Machine-learning estimates, not calculations

At the ML-r2SCAN+rVV10 level, orthorhombic Ta3N5(001) with a hexagonal Ti(0001) overlayer (remark: this method failed a lab check: work of separation) shows a work of separation of 5.12 J/m².
According to ML-r2SCAN+rVV10, tetragonal W2B(101) with a hexagonal WC(10-11) overlayer has a work of separation of 6.1 J/m².
According to ML-r2SCAN+rVV10, tetragonal TaAs(001) with a cubic YPd3(110) overlayer has a work of separation of 3.99 J/m².
At the ML-r2SCAN+rVV10 level, orthorhombic TiB(210) with an orthorhombic Pd3S(001) overlayer shows a work of separation of 3.57 J/m².
At the ML-r2SCAN+rVV10 level, In(101)/fluorite-structured CoSi2(111) (remark: this method has passed no lab check, and failed one on pairs that react) shows a work of separation of 1.83 J/m².
At the ML-r2SCAN+rVV10 level, Mg(0001)/Al2O3(01−12) (corundum type) (remark: this method failed a lab check: a work of adhesion's change between two substrates) shows a work of separation of 0.91 J/m².
At the ML-r2SCAN+rVV10 level, hexagonal Nb4AlC3(0001) with a hexagonal TaS2(0001) overlayer shows a work of separation of 2.86 J/m².
According to ML-r2SCAN+rVV10, rhombohedral InBO3(10-14) with a rhombohedral Bi(01-12) overlayer (remark: this method failed a lab check: work of separation) has a work of separation of 0.39 J/m².
At the ML-r2SCAN+rVV10 level, tetragonal Cu2ZnGeSe4(001) with a cubic Si(110) overlayer shows a work of separation of 0.9 J/m².
According to ML-r2SCAN+rVV10, tetragonal Ti4O5(100) with a tetragonal CoSn2(100) overlayer has a work of separation of 1.77 J/m².
According to ML-r2SCAN+rVV10, orthorhombic ScSi(010) with a cubic YIr2(111) overlayer has a work of separation of 3.04 J/m².
According to ML-r2SCAN+rVV10, rhombohedral Bi2Te2Se(0001) with an orthorhombic Y3Ge5(010) overlayer (remark: this method failed a lab check: work of separation) has a work of separation of 0.6 J/m².
According to ML-r2SCAN+rVV10, P6/mmm YbSi2(11-20) on P63/m Ca5P3O12F(11-20) (remark: this method failed a lab check: work of separation) has a work of separation of 0.96 J/m².
At the ML-r2SCAN+rVV10 level, hexagonal MoP(10-10) with an orthorhombic CaTi2O4(001) overlayer shows a work of separation of 1.93 J/m².
At the ML-r2SCAN+rVV10 level, cubic La2Hf2O7(110) with a cubic TiRe(110) overlayer (remark: this method failed a lab check: work of separation) shows a work of separation of 1.31 J/m².
According to ML-r2SCAN+rVV10, hexagonal NbSi2(10-10) with a tetragonal WSi2(001) overlayer has a work of separation of 3.41 J/m².
At the ML-r2SCAN+rVV10 level, Pbcn Mo2C(010) on C2/m Ni3Sn4(20-1) shows a work of separation of 3.29 J/m².
According to ML-r2SCAN+rVV10, cubic LiAlSi(110) with a cubic Na2Se(110) overlayer has a work of separation of 0.61 J/m².
At the ML-r2SCAN+rVV10 level, cubic TiRe(100) with a tetragonal Ti5Si4(101) overlayer shows a work of separation of 5.82 J/m².
At the ML-r2SCAN+rVV10 level, Ce(001)/C(0001) (graphite type) (remark: this method failed its lab check) shows a work of separation of 0.84 J/m².
At the ML-r2SCAN+rVV10 level, P-6m2 MoP(0001) on C2/m NbAs2(20-1) shows a work of separation of 4.13 J/m².
According to ML-r2SCAN+rVV10, Tl(0001)/Mo-ended A15-structured Mo3Si(110) (remark: this method has passed no lab check, and failed one on pairs that react) has a work of separation of 2.23 J/m².
According to ML-r2SCAN+rVV10, Pm-3m TmAu(111) on Cmce P(010) (remark: this method failed a lab check: work of separation) has a work of separation of 1.99 J/m².
At the ML-r2SCAN+rVV10 level, cubic MgCu2(100) with a trigonal Ti2O(10-10) overlayer shows a work of separation of 3.58 J/m².
At the ML-r2SCAN+rVV10 level, cubic BaMoO3(100) with a cubic MgAg(100) overlayer shows a work of separation of 1.67 J/m².
According to ML-r2SCAN+rVV10, Cmcm NiB(010) on Pmmn CuTe(001) has a work of separation of 0.76 J/m².
At the ML-r2SCAN+rVV10 level, Y(0001)/rock salt-structured BaO(110) (remark: this method failed a lab check: a work of adhesion's change between two substrates) shows a work of separation of 1.5 J/m².
According to ML-r2SCAN+rVV10, tetragonal Pt3Ge(112) with a W(110) [Im-3m] overlayer has a work of separation of 4.92 J/m².
According to ML-r2SCAN+rVV10, hexagonal Ta4AlC3(0001) with a cubic Cu3Au(111) overlayer has a work of separation of 3.96 J/m².
According to ML-r2SCAN+rVV10, tetragonal CoPt(100) with a tetragonal MoO2(101) overlayer has a work of separation of 2.54 J/m².
According to ML-r2SCAN+rVV10, hexagonal LaGa2(0001) with a hexagonal NiSb(10-11) overlayer has a work of separation of 2.68 J/m².
At the ML-r2SCAN+rVV10 level, cubic ZrB12(100) with an orthorhombic ZrGe2(010) overlayer shows a work of separation of 3.37 J/m².